Crystal & Symmetry & System & Method & Remark & Result \\
\hline
amorphous Ge–Sb–S (22 at.% Ge, 21 at.% Sb and 57 at.% S) & - & - & ML-r2SCAN meta-GGA & a learned potential made the glass & ε$_s$ 14.2 \\
triclinic NaGd(SeO$_4$)$_2$ & P$\bar{1}$ & - & ML-r2SCAN meta-GGA & - & modulus of rigidity (G) 28.4 GPa \\
CuPd(110) on LiTaO$_3$(11$\bar{2}$0) (lithium niobate structure) & - & - & ML-r2SCAN+rVV10 with HSE06 band edges & - & n-type SBH 1.70 eV \\
hexagonal LiScS$_2$ & P6$_3$mc & - & ML-r2SCAN+rVV10 & - & hole effective mass m$_p$* 0.83 m0 \\
monoclinic ordered BeGeAs$_{1.5}$P$_{0.5}$ & C2 & Si incorporated on the As sublattice (Si$_{\mathrm{As}}$) & an ML model of the study of a defect (r2SCAN, against HSE06's band edges) & further charges may be stable & formation energy of the defect with the Fermi level at mid-gap, under growth conditions that favour it 1.10 eV \\
hexagonal WN(10$\bar{1}$0) contact to cubic MgRh$_2$O$_4$(100) & - & - & ML-r2SCAN+rVV10 with HSE06 band edges & this method failed a lab check & n-type SBH 1.68 eV \\
tetragonal Tc$_2$FeB$_2$ & P4/mbm & - & ML-r2SCAN meta-GGA & - & heat of formation -0.33 eV per atom \\
orthorhombic K$_2$ZnO$_2$ & Pbcn & - & ML-r2SCAN meta-GGA & without LO-TO splitting & highest phonon wavenumber at q = 0 (without LO–TO splitting) 566 1/cm \\
monoclinic RaMg$_2$Ga$_2$N$_4$ & Cm & - & ML-r2SCAN meta-GGA & - & m$_e$* 0.229 m0 \\
antiperovskite Nd$_3$TlC & - & - & ML-r2SCAN meta-GGA & - & heat of formation -0.44 eV per atom \\
LaInO3/Sr0.5Pb0.5TiO3 on BaSnO3(001) & - & - & an ML model of a dielectric-dependent hybrid+SOC & this method failed a lab check & VBM of the first layer relative to the second layer -0.72 eV \\
amorphous IGZO (Zn:Ga:In = 59:35:6) & - & - & ML-r2SCAN meta-GGA & a learned potential made the glass & ε$_s$ 12.4 \\
amorphous HfBaSiON (18.7 at.% Hf, 17.9 at.% Ba, 4.1 at.% Si, 51.7 at.% O and 7.7 at.% N) & - & - & ML-r2SCAN+rVV10 & a learned potential made the glass & ΔE$_{form}$ -3.19 eV per atom \\
tetragonal Al$_2$CaSc$_4$Sn$_3$O$_2$ & I4/mmm & - & ML-r2SCAN meta-GGA & - & modulus of rigidity (G) 43.2 GPa \\
orthorhombic Ba$_4$P$_8$Pd$_5$Rh$_5$ & Cmcm & - & ML-r2SCAN meta-GGA & - & Drude plasma frequency 2.38 eV \\
amorphous In–Sb–Te (5 at.% In, 19 at.% Sb and 76 at.% Te) & - & - & ML-r2SCAN+rVV10 & a learned potential made the glass & modulus of elasticity 21.0 GPa \\